Estimates for ideal, clean interfaces

Within ML-r²SCAN+rVV10, orthorhombic Ba3P4(110) covered by cubic HoTl(100) (remark: this method failed a lab check: work of separation) is found to have a work of separation per unit area of 1.82 J/m^2. Within ML-r²SCAN+rVV10, Cmcm VB(010) on P63/mmc Mg(0001) is found to have a work of separation per unit area of 2.83 J/m^2. Within ML-r²SCAN+rVV10, monoclinic AlGa3N4(010) [wurtzite (11-20)] covered by orthorhombic bismuth vanadate (010) is found to have a work of separation per unit area of 1.72 J/m^2. cubic strontium oxide (100) covered by hexagonal tungsten carbide (10-10) was studied in ML-r²SCAN+rVV10 (remark: this method failed a lab check: work of separation), where its work of separation per unit area equals 0.81 J/m^2. α-AlAsO4(10-12) covered by fcc cobalt(110) was studied in ML-r²SCAN+rVV10 (remark: this method failed a lab check: work of separation), where its work of separation per unit area equals 2.11 J/m^2. tetragonal copper dialuminide (211) covered by bcc molybdenum(110) was studied in ML-r²SCAN+rVV10, where its work of separation per unit area equals 3.92 J/m^2. Within ML-r²SCAN+rVV10, tetragonal Zr3GeO8(001) covered by rhombohedral aluminum fluoride (01-12) is found to have a work of separation per unit area of 1.43 J/m^2. cubic hafnium nitride (100) covered by α-Ti3SiC2(0001) was studied in ML-r²SCAN+rVV10, where its work of separation per unit area equals 2.95 J/m^2. Pm-3m Ti3AlN(100) on Pm-3n Mo3Si(110) was studied in ML-r²SCAN+rVV10, where its work of separation per unit area equals 3.93 J/m^2. trigonal ThCu2P2(0001) covered by orthorhombic potassium aurate (001) was studied in ML-r²SCAN+rVV10, where its work of separation per unit area equals 0.39 J/m^2. Within ML-r²SCAN+rVV10, orthorhombic germanium difluoride (011) covered by hexagonal beryllium oxide (11-20) is found to have a work of separation per unit area of 0.79 J/m^2. Within ML-r²SCAN+rVV10, cubic AuZn(111) covered by B27-TiB(101) is found to have a work of separation per unit area of 3.47 J/m^2.